crystal & space group & case & method & remark & result \\
\hline
Ga$_2$AsP(001)–NbC interface & - & - & ML-r²SCAN & - & interfacial energy σ 0.74 J/m² \\
Y$_3$Zn$_6$Cr$_5$Sn$_7$ & No. 187 & - & ML-r²SCAN & - & shear modulus μ 44.6 GPa \\
CdS(0001)–ErPt$_2$ interface & - & - & ML-r²SCAN & - & interfacial energy σ -0.32 J/m² \\
Au alloyed with Pd (T = 500 K) & - & - & ML-r²SCAN & - & GB segregation free energy -0.05 eV \\
Na(110) on a C54-type TiSi$_2$(010) substrate & - & - & ML-r2SCAN+rVV10 & this method failed a lab check & interfacial work of separation 1.11 J/m² \\
Ti$_5$MoAl$_2$ & No. 115 & (1 1 3) surface & ML-r²SCAN & - & vacuum work function 3.92 eV \\
Cs$_2$AgF$_6$ & No. 63 & - & ML-r2SCAN+U and HSE06 & - & ion-clamped dielectric constant 2.66 \\
cubic Cu$_3$Au(100)/rhombohedral Al$_2$O$_3$(0001) stack & - & - & ML-r2SCAN+rVV10 & this method failed a lab check & interfacial work of separation 1.54 J/m² \\
cubic CuI(111)A deposited on tetragonal AgAlS$_2$(101) & - & - & ML-r2SCAN+rVV10 with HSE06 band edges & - & VBM of CuI relative to AgAlS$_2$ 1.12 eV \\
ordered Mg$_{0.5}$Cd$_{0.5}$O & No. 8 & indium replacing cadmium & ML-r2SCAN with HSE06 band edges & further charges may be stable & charge-state transition level (0/+) referenced to the VBM 2.37 eV \\
Y$_{16}$Hf$_{15}$AsO$_{56}$ & No. 166 & - & ML-r²SCAN & - & bulk modulus K 191 GPa \\
amorphous Ge$_{11}$Sb$_{28}$Se$_{61}$ (at.%) & - & - & ML-r2SCAN+rVV10 & a learned potential made the glass & Young's modulus 17.7 GPa \\
Ti3VAsP & Amm2 & (010) surface & ML-r²SCAN & - & surface formation energy 2.06 J/m² \\
PdTe$_2$/monolayer α-In$_2$Se$_3$ (octahedral In down) junction & - & - & ML-r2SCAN+rVV10 & - & work of separation without relaxation 0.33 J/m² \\
In$_{0.3125}$Ga$_{0.6875}$As$_{0.75}$Sb$_{0.25}$/In$_{0.75}$Ga$_{0.25}$As$_{0.8125}$P$_{0.1875}$ heterostructure, coherently strained to (001)-oriented AlP$_{0.3125}$Sb$_{0.6875}$ & - & - & ML-HSE06 + SOC & this method failed a lab check & CBM of In$_{0.75}$Ga$_{0.25}$As$_{0.8125}$P$_{0.1875}$ relative to In$_{0.3125}$Ga$_{0.6875}$As$_{0.75}$Sb$_{0.25}$ -0.13 eV \\
F-43m GaN(110) on C2/c CaGa4O7(100) & - & - & ML-r2SCAN+rVV10 & this method failed a lab check & interfacial work of separation 2.29 J/m² \\
BaFe$_2$S$_3$ & No. 6 & at 300 K & ML-r2SCAN+rVV10 & - & lattice thermal conductivity without isotope scattering 0.84 W m⁻¹ K⁻¹ \\
In$_2$AsP(110)–MoP interface & - & - & ML-r2SCAN with HSE06 band edges & this method failed a lab check & Schottky barrier Φ$_n$ -0.13 eV \\
amorphous (Y$_2$O$_3$)$_{0.361}$(ZrO$_2$)$_{0.361}$(Sc$_2$O$_3$)$_{0.148}$(La$_2$O$_3$)$_{0.131}$ & - & - & ML-r2SCAN+rVV10 & a learned potential made the glass & density 5.23 g/cm3 \\
Zr3Si2 on CdZnTe2(001) & - & - & ML-r2SCAN with HSE06 band edges & this method failed a lab check & Schottky barrier Φ$_n$ 0.75 eV \\
crystalline Ru$_3$Hf/a-ZrO$_2$ interface, interfacial oxygen 4.5 nm⁻² & - & - & ML-r²SCAN & a learned potential made the glass & ideal work of separation with unrelaxed surfaces 3.74 J/m² \\
SrCu4Sb2 & R-3m & (10-11) surface & an ML model of the study of adsorption in HSE06 (starting from r2SCAN's structures) & - & O adsorption energy (HSE06) 0.20 eV \\
InGaAs (In fraction 0.875)/GaAsSb (Sb fraction 0.8125) heterostructure, coherently strained to (001)-oriented GaSb & - & - & ML-HSE06 + SOC & this method failed a lab check & VBM of In$_{0.875}$Ga$_{0.125}$As relative to GaAs$_{0.1875}$Sb$_{0.8125}$ -0.48 eV \\
Cu$_2$HgSiTe$_3$Se & No. 8 & magnesium replacing copper & ML-r2SCAN+rVV10 with HSE06 band edges & further charges may be stable & charge-state transition level (0/+) referenced to the VBM 0.70 eV \\